Machine-learning estimates, not calculations

We ran estimated r2SCAN+rVV10 on hexagonal Zr(10$\bar{1}$1) with an α-Ti$_{3}$AlC$_{2}$(0001) overlayer and found that its work of separation (WoS) is 3.62 J/m^2.
We ran estimated r2SCAN+rVV10 on tetragonal Bi$_{2}$O$_{2}$Se(101) with an orthorhombic La$_{3}$TaO$_{7}$(001) overlayer and found that its work of separation (WoS) is 0.98 J/m^2.
We ran estimated r2SCAN+rVV10 on hexagonal NbN(10$\bar{1}$0) with a cubic Mo$_{3}$Ge(111) overlayer and found that its work of separation (WoS) is 3.13 J/m^2.
We ran estimated r2SCAN+rVV10 on Pm-3n Nb3Pt(111) on Fddd TiSi2(001) and found that its work of separation (WoS) is 4.04 J/m^2.